RhSn deposited on BeTe(001)
functional: ML-r2SCAN with HSE06 band edges
remark: this method failed a lab check
φBn: 1.96 eV

NaSb2Te2AuO12 [P-31c, trigonal]
functional: ML-r²SCAN
shear modulus G: 29.4 GPa

Au8Sn2Ge [C2/m, monoclinic]
functional: ML-r²SCAN
predicted band-gap energy: 0.00 eV

In3TaO7(01-1) slab [P-1, triclinic]
functional: ML-r²SCAN
ionization energy: 6.94 eV

Mn3Fe4Co [I4/mmm]
functional: ML-r²SCAN
compression modulus: 135 GPa

AgPdTe4 [C2/m, monoclinic]
functional: ML-r²SCAN
mean linear CTE at room temperature: 15.9 ppm/°C

TaSi15B8P8 [C2, monoclinic]
functional: ML-r2SCAN+rVV10
formation energy: -0.11 eV atom⁻¹

melt-quenched amorphous In-doped SnO2 (18 cation % In)
functional: ML-r²SCAN
remark: a learned potential made the glass
static dielectric constant ε0: 14.9